These calculated values have been blurred a little, so none is exact.

Method: approximate r2SCAN+rVV10; property: separation work; structure: a film of TmN(100) on Rb2TeCl6(100); value: 0.15 J m⁻².
Within approximate r2SCAN+rVV10 with HSE06 band edges, the valence band offset ΔEv (positive if lower in Ge) for the FeSe2(101)/Ge(110) heterojunction comes to about 0.03 eV.
[approximate PBE0] The acceptor ionization energy (0/−) for a substitutional Sr impurity at the La site (Sr_La) in rhombohedral LaAlO3 is about 0.3 eV.
In the approximate hybrid DFT (HSE06) description of Al on Ga's site next to N on O's site in InGaZnO4 (P2/m, an ordered alloy), the acceptor ionization energy (0/−) is about 2.2 eV.
Note on In0.1875Al0.5Ga0.3125N/GaN on GaN(0001): conduction band offset ΔEc (positive if lower in In0.1875Al0.5Ga0.3125N) with approximate HSE06 + spin-orbit coupling is about 0.18 eV.
Estimated E_bind for neutral defects (isolated defects minus complex) for the F-vacancy pair (F_O–V_O) in alpha-SnO (P4/nmm, tetragonal) (approximate hybrid DFT (HSE06)): about 0.46 eV.
At the approximate DFT (r2SCAN) level, the energy at the substitutional site in the second Si atomic layer relative to the main interface site for phosphorus occupying Ge or Si lattice sites at the interface of Si0.5Ge0.5 on (111)-oriented silicon (areal density 1.95 × 10¹⁴ cm⁻²) (remark: the alloy is an ordered stand-in) is about 0.04 eV.
For diffusion of interstitial Ge in Y3Al5O12 (Ia-3d, cubic, garnet, doubly positive), the approximate DFT (r2SCAN) migration barrier ΔEm in all three dimensions (upper limit) is about 0.70 eV.
In this work, the ΔEm for migration in the (0 0 1) plane for Pd migration by the interstitial mechanism in BeO (P63mc, wurtzite, charge 0) at the approximate DFT (r2SCAN) level is 0.46 eV.
In the case of the Mg-H pair (Mg_Ti–H_i) in rutile TiO2 (P4_2/mnm, tetragonal) (remark: sensitive to the host's soft mode), the E_bind for Mg_Ti^{2-} + H_i^{+} → (Mg_Ti-H_i)^{-} (isolated defects minus complex) from approximate DFT (r2SCAN) is about 0.13 eV.
